Calculated results with some random noise added

Task: estimate the approximate HSE06 result for the nearest-neighbour pair of Ti substituting for Hf and the Si_Hf substitutional defect in polar orthorhombic HfO2.
Answer: binding energy for all-neutral constituents 0.48 eV